Estimated by a model fitted to DFT

ML-predicted HSE06 predicts that the Be–Fe complex (Be$_{C}$–Fe$_{i}$) in zinc-blende carborundum has an E$_{b}$ for E$_{F}$ at midgap (positive = bound) of 2.6 eV.
ML-predicted HSE06 predicts that the Ta–Cu complex (Ta$_{Hf}$–Cu$_{i}$) in polar orthorhombic hafnium dioxide (Pca2$_{1}$) (remark: shallow levels aren't counted) has a (4+/3+) level relative to the valence band maximum of 0.53 eV.